Surrogate-model predictions

ML-estimated r²SCAN+rVV10 gives the NdZn(100)/BaTe₂(100) interface (remark: this method failed a lab check: work of separation) an interfacial work of separation of 1.8 J m-2.

ML-estimated r²SCAN+rVV10 gives the YGa₂(101̄1)/IrGe(011) interface an interfacial work of separation of 2.5 J m-2.

ML-estimated r²SCAN+rVV10 gives the Li₂CO₃(001)/Sc(0001) interface (remark: this method failed a lab check: a work of adhesion's change between two substrates) an interfacial work of separation of 0.6 J m-2.

ML-estimated r²SCAN+rVV10 gives the AgCuS(010)/K₂PtS₂(011) interface an interfacial work of separation of 0.4 J m-2.

ML-estimated r²SCAN+rVV10 gives the cubic ZnS(111)A/Li₂Se(111) interface an interfacial work of separation of 0.6 J m-2.

ML-estimated r²SCAN+rVV10 predicts that P6/mmm YB2(10-11) on R-3m LiPb(11-20) has an interfacial work of separation of 1.4 J m-2.

ML-estimated r²SCAN+rVV10 predicts that the Y₅Ge₃(0001)/ScNi₂(111) interface has an interfacial work of separation of 3.2 J m-2.

ML-estimated r²SCAN+rVV10 predicts that the Cd(0001)/Ba₂TiSi₂O₈(100) interface (remark: this method failed a lab check: work of separation) has an interfacial work of separation of 0.5 J m-2.

ML-estimated r²SCAN+rVV10 gives the Ta(100)/RbLaSe₂(0001) interface (remark: this method failed a lab check: work of separation) an interfacial work of separation of 0.3 J m-2.

ML-estimated r²SCAN+rVV10 gives RuAl(110) on CaZrO3(001) (orthorhombic perovskite structure) (remark: this method failed a lab check: a work of adhesion's change between two substrates) an interfacial work of separation of 1.5 J m-2.

ML-estimated r²SCAN+rVV10 predicts that the Ag₃Sn(100)/B₆As(011̄2) interface (remark: this method failed a lab check: work of separation) has an interfacial work of separation of 2 J m-2.

ML-estimated r²SCAN+rVV10 gives I4/mmm NbPd3(001) on Im-3m Mo(111) an interfacial work of separation of 4.6 J m-2.

ML-estimated r²SCAN+rVV10 predicts that the Hf₃Al₃C₅(0001)/tetragonal MoO₂(101) interface has an interfacial work of separation of 3.4 J m-2.

ML-estimated r²SCAN+rVV10 predicts that the SmRh(100)/Sr₂TiO₄(001) interface (remark: this method failed a lab check: work of separation) has an interfacial work of separation of 1.7 J m-2.

ML-estimated r²SCAN+rVV10 predicts that I4/mmm MoSi2(110) on I41/amd Sn(110) has an interfacial work of separation of 1.8 J m-2.

ML-estimated r²SCAN+rVV10 predicts that the GeSe(100)/ScBO₃(101̄4) interface has an interfacial work of separation of 0.4 J m-2.